Estimated by a model fitted to DFT

[surrogate r²SCAN] rutile SnO2, migration of the vanadium interstitial, charge state +2: migration barrier = 1.01 eV
[ML-estimated HSE06] quartz-type GeO2, Te_O substitution next to a H_i interstitial (remark: shallow levels aren't counted): +1/-1 level, VBM-referenced = 4.59 eV
[estimated HSE06] alpha-Al2O3 (R-3c), Ge on the Al site paired with interstitial Cu (remark: shallow levels aren't counted): 0/-2 transition level relative to the CBM (downward) = 1.04 eV
[ML-HSE06] diamond-cubic Ge (Fd-3m), complex of a Hf_Ge substitution and Sn substituting for Ge: binding energy (positive if they attract) (between neutral defects) = 0 eV
[surrogate HSE06] cubic Y2O3 (Ia-3), nearest-neighbour pair of the In_Y substitutional defect and the Al-on-Y substitution: complex binding energy, Al_Y(0) + In_Y(0) → Al_Y–In_Y(0) = 0.22 eV
[estimated hybrid DFT (HSE06)] diamond cubic Si (Fd-3m, cubic), Ga at a substitutional site paired with vanadium at a substitutional site: pairing energy (energy released on pairing) for neutral pair from neutral constituents = 1.44 eV
[ML-predicted HSE06] polar orthorhombic HfO2, La-on-Hf substitution as a nearest neighbour of the Cu_i defect (remark: shallow levels aren't counted): 0/-2 level relative to the VBM = 4.98 eV
[ML-estimated HSE06] hafnon, HfSiO4, first-neighbour pair formed by Hf substituting for Si and C at an interstitial site (remark: shallow levels aren't counted): -3/-4 level relative to the VBM = 7.11 eV
[ML-HSE06] hexagonal La2O3 (P-3m1), Ca_La-Ti_La complex: binding energy for all-neutral constituents = 3.49 eV
[estimated HSE06] diamond, C_i-O_i pair: binding energy with pair and constituents neutral = 3.45 eV
[ML-estimated HSE06] bulk hexagonal BN, zirconium on the boron site beside boron on the nitrogen site: complex binding energy for total charge 0 = 2.19 eV
[surrogate r2SCAN] ZnTe, mobile interstitial He in the 0 charge state, zinc-blende: activation energy for migration = 0.66 eV
[ML-estimated HSE06] α-quartz SiO2 (P3221), Li_Si-Sc_Si pair: energy gain upon Li_Si(-2) + Sc_Si(-1) → Li_Si–Sc_Si(-3) = -0.87 eV
[ML-predicted HSE06] monoclinic ZrO2 (P21/c), vacancy on the O sublattice immediately neighbouring Na occupying one Zr site (remark: shallow levels aren't counted): ε(-2/-3) − E_V = 5.07 eV
[surrogate HSE06] CuAu-I ordered InGaAs2 (P-4m2), complex of a single Y atom replacing Ga and the W_Ga substitutional defect at nearest-neighbour separation, an ordered alloy: neutral complex dissociation energy = 0.06 eV
[estimated HSE06] molybdenite (MoS2) (P63/mmc), complex of a single Ni interstitial and the Si-on-Mo substitution at nearest-neighbour separation: binding energy of the neutral pair = 1.49 eV